Values estimated by a neural network:

At the ML-DFT-r2SCAN level, tetragonal Zr4PdGe in I4/m, tetragonal shows an E_form of -0.55 eV/atom.
At the ML-DFT-HSE06 level, monoclinic Li2MgVSe3S in P2_1/m, monoclinic shows an E_form of -1.21 eV/atom.